Estimates, from a fitted model

# ML-estimated thermal conductivity [W/(cm K)]; ML-estimated shear modulus [GPa]; ML-estimated enthalpy of formation [eV/atom]; ML-estimated volume per atom [Å³]; ML-estimated highest zone-center phonon frequency [THz]
Ba3TeIrO8: 0.019, 40, -2.21, 14.8, 22.2
Si0.8Ga0.2: 0.18, 51, 0.02, 19.5, 14.6
YNiF: 0.10, 47, -2.04, 15.8, 10.6
BeSiP2: 0.65, 72, -0.50, 16.5, 18.4
Cu2TeSe2S2: 0.012, 18, -0.13, 22, 10.9
Si2Fe3Te6 [P-31c]: 0.018, 16, -0.21, 25, 14.2
SmH2NO5: 0.013, 22, -1.57, 10.3, 88.1
Pd0.291Pt0.679S2: 0.45, 33, -0.34, 18.4, 10.9
Cd0.4Mn0.6B4: 0.21, 160, -0.15, 8.2, 31.1
CaTi(FeO3)2: 0.040, 80, -2.55, 10.7, 21.9
MnVSb: 0.10, 41, -0.23, 18.1, 7.96
CuRh2SeS3: 0.030, 32, -0.50, 17.2, 11.2
Tm0.96O0.1Te0.9: 0.069, 28, -1.66, 27, 7.15
NaY0.68Lu0.32F4: 0.036, 33, -4.00, 12.6, 13.5
lithium aluminum disulfide [Pna21]: 0.10, 23, -1.51, 19.7, 14.2
Ba2AgSbSe4: 0.0053, 20, -1.26, 29, 6.04
Zr0.53Y0.47O1.926: 0.024, 90, -3.82, 12.9, 23.5
SnCdSe2: 0.009, 18, -0.50, 26, 5.10
Cs3Bi2Br6Cl3: 0.0022, 7.3, -1.45, 37, 7.33
Er3Au5O12: 0.038, 62, -1.70, 12.7, 19.7
LaKNb4O12: 0.016, 59, -3.01, 13.5, 27.2
BiO6RhTe: 0.044, 60, -1.18, 13.0, 21.1
Ca2Ni2B6O13: 0.055, 90, -2.64, 8.8, 38.7
CuGeO2: 0.054, 38, -1.30, 12.8, 24.3